ML estimates for possibly hypothetical materials (not simulated directly).

| Crystal | Space group | Case | Method | Remark | Result |
|---|---|---|---|---|---|
| cubic Be₅Co₃ | No. 229 | - | ML-DFT-r2SCAN | - | modulus of rigidity (G) 135 GPa |
| P213 PtAl(111) on Pnma YAlO3(001) | - | - | ML-r²SCAN+rVV10 with HSE06 band edges | this method failed a lab check | electron barrier height 3.54 eV |
| monoclinic TiAl₂BaO₆ | No. 15 | (111) facet, from the bulk band edges | ML-DFT-r2SCAN | - | VBM depth below vacuum 6.59 eV |
| monoclinic Al₈Cr₂Mo | No. 12 | (111̄) facet | ML-DFT-r2SCAN | - | vacuum work function 4.23 eV |
| tetragonal GaLiS₂ | No. 122 | O on the S site (OS) | ML-DD-RSH-CAM | further charges may be stable | trap level E_t − E_v (0/-1) 4.41 eV |
| melt-quenched amorphous Bi₂O₃-SiO₂ (35.1 mol% Bi₂O₃, balance SiO₂) | - | - | ML-r²SCAN with HSE06's shift | a learned potential made the glass; this method failed a lab check | estimated Tauc gap energy E_T 4.02 eV |
| cubic Pt₂NbTi | No. 225 | (110) facet | ML-DFT-r2SCAN | - | vacuum work function 4.27 eV |
| tetragonal AgCu₂Mg | No. 99 | - | ML-DFT-r2SCAN | - | bulk modulus K 99 GPa |